Output of a DFT surrogate for materials that may not exist (not first-principles results).

compound, symmetry, case, method, result
Cr2FeMo3F21, No. 4, -, ML-HSE06 hybrid DFT, estimated VBM–CBM gap 1.78 eV
MgMnSe2, P-4m2, (112) surface, ML-r2SCAN meta-GGA, valence band maximum below the vacuum level 6.02 eV